Estimated by a model fitted to DFT

crystal  space group  case  functional  remark  result
germanium  -  nearest-neighbor pair of Te in place of one Ge atom and Cl at a Ge site  surrogate HSE06  -  complex binding energy for total charge +1 1.94 eV
zinc-blende GaAs  -  first-neighbour pair formed by a single F atom replacing As and Li occupying one Ga site  surrogate HSE06  -  pair binding energy at total charge -2 1.33 eV
HfO2  P21/c  In interstitial with charge +3, monoclinic  estimated HSE06  -  migration energy 2.36 eV
monoclinic Ga2O3  -  substitutional Ge on the Ga site with B occupying one Ga site as its nearest neighbour  estimated HSE06  shallow levels aren't counted  ε(+2/+1) − E_V 0.29 eV
4H-SiC  -  single Cl atom replacing C with one Cl atom in place of a host C atom as its nearest neighbour  ML-predicted HSE06  shallow levels aren't counted  thermodynamic 0/-1 level above the valence band 3.05 eV
bixbyite Y2O3  -  Ge at a site normally held by Y and Se occupying one O site on neighbouring sites  ML-predicted HSE06  -  binding energy (positive if they attract) (Ge_Y(+1) + Se_O(+3) → Ge_Y–Se_O(+4)) 0.69 eV
silicon  -  fluorine interstitial paired with interstitial sodium  ML-estimated HSE06  -  neutral complex dissociation energy 1.5 eV
SnO  -  +1 state of As in interstitial configuration, tetragonal  estimated r2SCAN  -  migration barrier 0.84 eV
wurtzite GaN  -  substitutional Sr on the Ga sublattice paired with interstitial F  ML-predicted HSE06  shallow levels aren't counted  transition level above valence band (+1/0) 0.37 eV
ZnO  -  Ge(Zn) diffusing via V(Zn) in the 0 charge state, wurtzite  surrogate r2SCAN  -  kinetic barrier to long-range diffusion 1.72 eV
HfZrO4  Pc  Ba_Hf-C_O pair, an ordered alloy  estimated HSE06  shallow levels aren't counted  transition level below conduction band (+2/0) 2.35 eV
α-quartz SiO2  -  Be on Si's site next to interstitial O  ML-HSE06  shallow levels aren't counted  ε(-2/-4) − E_V 5.98 eV
zinc-blende CdTe  -  Cl_Te-Ni_i pair  ML-estimated HSE06  -  binding energy (positive if they attract) (between neutral defects) 0.22 eV
cuprite Cu2O  -  Ca on Cu's site next to Si on Cu's site  estimated HSE06  -  binding energy of the +2 complex -0.17 eV
rutile GeO2  -  V_Ge-Cu_i pair  ML-HSE06  shallow levels aren't counted  transition level for +1/-1 relative to the VBM 0.96 eV
diamond  -  interstitial F next to interstitial Na  estimated HSE06  -  binding energy for E_F pinned at the conduction band's bottom 1.62 eV
monoclinic ZrO2  P21/c  first-neighbour pair formed by Cl substituting for O and Se occupying one O site  ML-HSE06  -  binding energy in the neutral charge state 0.41 eV
bulk 2H-MoS2  -  fluorine in place of one sulfur atom paired with a Nb_Mo substitution  ML-estimated HSE06  -  binding energy for F_S(+1) + Nb_Mo(-1) → F_S–Nb_Mo(0) 0.79 eV
w-AlN  -  Sc on Al's site next to interstitial Cl  estimated HSE06  -  neutral-state association energy 0.57 eV
rutile SnO2  P42/mnm  Te on O's site next to interstitial vanadium (V, which isn't a vacancy)  surrogate HSE06  -  E_bind (Te_{O}^{0} + vanadium_{i}^{2+} → (Te_{O}-vanadium_{i})^{2+}, positive = bound) 0.39 eV
InGaZnO4  P2/m  B on In's site next to F on O's site, an ordered alloy  surrogate HSE06  -  complex binding energy with E_F at the conduction band's bottom 0.62 eV
rutile TiO2  -  one Sn atom in place of a host Ti atom as a nearest neighbour of F on the O sublattice  ML-predicted HSE06  -  binding energy associated with F_O(+1) + Sn_Ti(0) → F_O–Sn_Ti(+1) -0.08 eV
tetragonal SrTiO3  -  F on O's site next to interstitial Ni  ML-estimated HSE06  -  binding energy (positive if they attract) (F_O(+1) + Ni_i(+2) → F_O–Ni_i(+3)) -0.15 eV
α-Al2O3  R-3c  substitutional Ga on the O sublattice next to Zr in place of one Al atom  estimated HSE06  shallow levels aren't counted  E(+6/+4) − E_VBM 1.18 eV